Properties predicted by machine learning for real and hypothetical materials (not calculations).

When Al4Mg6Ba3Si3Ge5 (I4mm, no. 107) is calculated with ML-r²SCAN, the Drude plasma energy ħΩ_p is 2.5 eV.
We ran ML-HSE06 on the ZrSr2Se4 (011) surface (Pbam, no. 55) (from the bulk band edges) and found that its ionization potential (IP) is 4.9 eV.
When Imma Ca3GeO(110) on Pnma SrCaSi(001) is calculated with ML-r2SCAN+rVV10 with HSE06 band edges, the Ev(Ca3GeO) - Ev(SrCaSi) is 0.6 eV.
When the SnZn3S2F6 (11-20) surface (P-3m1, no. 164) is calculated with ML-r2SCAN+rVV10, the ionization potential (IP) is 7.5 eV.
We ran ML-r²SCAN on the LaNi3/ZnS(001) interface and found that its γ_int is -1.5 J/m².
When the interface of β-Al0.5In0.25Ga1.25O3 with β-AlGa0.75In0.25O3, pseudomorphic on β-Al0.5Ga1.5O3(010) is calculated with an ML model of a dielectric-dependent hybrid with spin–orbit coupling (remark: this method failed a lab check), the Ev(β-Al0.5In0.25Ga1.25O3) - Ev(β-AlIn0.25Ga0.75O3) is 0.2 eV.
We ran ML-r2SCAN+U and HSE06 on Ti2CrMnO6 (C2/c) and found that its electronic dielectric constant is 4.7.
When the YPt2/AlN(10-10) interface is calculated with ML-r2SCAN with HSE06 band edges (remark: this method failed a lab check), the barrier height ΦBn is 3.1 eV.
When Na4CdO3 (P-1) is calculated with ML-r²SCAN, the B0 is 53 GPa.
When POF (P4/nmm, no. 129) is calculated with ML-r²SCAN, the electronic contribution to the dielectric constant from r2SCAN is 2.6.
When the amorphous SiO2/HfO2 interface modified by an oxide layer of 75 at.% Zr and 25 at.% Pr on a cation basis is calculated with ML-r²SCAN (remark: a learned potential made the glass; this method failed a lab check; the HfO2 is largely crystalline), the Vth shift is -0.24 V.
We ran ML-r²SCAN on Au2Fe2Sc (Pmmn, no. 59) and found that its formation enthalpy is -0.3 eV per atom.
When BaRb2O2 (R-3m, no. 166) is calculated with ML-G0W0 with spin-orbit coupling, the estimated electronic band gap is 3.2 eV.
We ran ML-r²SCAN on AcPaTi3Zn2O12 (C2/c) and found that its formation enthalpy is -3.2 eV per atom.
When Pm-3m FeRh(100) on Pmc21 AlGaN2(010) [wurtzite (10-10)] is calculated with ML-r2SCAN+rVV10 with HSE06 band edges (remark: this method failed a lab check), the barrier height ΦBn is 2.2 eV.
When a neutral sulfur vacancy defect in Ga3Se2S (C2/m, no. 12) (S-rich) is calculated with ML-r²SCAN, the formation energy is 3.2 eV.